Machine-learning estimates, not calculations

Germanium at the gallium position neighboring potassium at the gallium position (GeGa–KGa) in hexagonal gallium mononitride was studied in estimated HSE06, where its binding energy (positive if they attract) (Ge_Ga(+1) + K_Ga(+1) → Ge_Ga–K_Ga(+2)) equals 0.07 eV.
Tantalum at the zirconium position neighboring a manganese interstitial (Ta_Zr–Mn_i) in monoclinic zirconium(IV) oxide (P2_1/c, #14) was studied in ML-HSE06, where its binding energy (positive if they attract) (Ta_Zr(+1) + Mn_i(0) → Ta_Zr–Mn_i(+1)) equals 0.16 eV.
Within ML-estimated HSE06, As on Te's site next to Ta on Cd's site in zinc-blende CdTe (F-43m) is found to have a binding energy (positive if they attract) (As_Te(-1) + Ta_Cd(+1) → As_Te–Ta_Cd(0)) of 0.54 eV.
As on C's site next to Cu on C's site in C (Fd-3m) was studied in ML-estimated HSE06, where its binding energy (positive if they attract) (As_C(+1) + Cu_C(-3) → As_C–Cu_C(-2)) equals 3.57 eV.